# Approximate values from a learned model (not simulated directly)

Task: estimate the ML-rev-vdW-DF2 result for AgAlGeS4 [I-4, tetragonal].
Answer: ΔE_f -0.59 eV per atom

Task: estimate the ML-r2SCAN meta-GGA result for ZnP2(101) surface [P43212, tetragonal] (from the bulk band edges).
Answer: IP 5.52 eV

Task: estimate the ML-r2SCAN+rVV10 result for monolayer BiOCl on Ti3C2Cl2.
Answer: rigid work of separation 0.21 J/m^2

Task: estimate the ML-r2SCAN meta-GGA result for Li4ScTi9P5(10-14) surface [R-3m, rhombohedral].
Answer: WF 3.25 eV

Q: What does ML-r2SCAN+rVV10 with HSE06 band edges give for trigonal tantalum hemicarbide (01-11)/cubic barium stannate (100), fit 3 (remark: this method failed a lab check)?
A: The barrier height Φ_Bn is -0.66 eV.

Task: estimate the ML-r2SCAN meta-GGA result for Sc4Hf3O12 [P-1].
Answer: mean κ_lat at 300 K with no phonon–isotope scattering (r2SCAN phonon BTE) 3.22 W m⁻¹ K⁻¹

Q: What does ML-r2SCAN+rVV10 with HSE06 band edges give for the molybdenum disulfide monolayer/copper(100) interface (remark: this method failed a lab check)?
A: The barrier height Φ_Bn is 0.57 eV.

Q: What does ML-HSE06 hybrid DFT give for CaMnAsF(102) surface [P4/nmm, tetragonal] (from the bulk band edges)?
A: The IP is 4.05 eV.

Q: What does an ML model of the study of adsorption in HSE06+D4 (starting from r2SCAN's structures) give for Ir3As(100) surface [P42/n, tetragonal]?
A: The ΔE_O* (HSE06+D4) is 0.83 eV.

Q: What does ML-r2SCAN+rVV10 give for Sr5La3BTeO14 [P21, monoclinic]?
A: The bulk elastic modulus is 103 GPa.

Task: estimate the ML-r2SCAN+rVV10 result for hexagonal copper(II) sulfide (0001) on a bcc niobium(110) substrate (remark: this method failed a lab check).
Answer: W_sep 4.02 J/m^2

Q: What does ML-HSE06+SOC give for Al0.4375Ga0.5625As0.25P0.75/In0.0625Al0.9375P on GaP(001) (remark: this method failed a lab check)?
A: The CBO (In0.0625Al0.9375P − Al0.4375Ga0.5625As0.25P0.75) is -0.32 eV.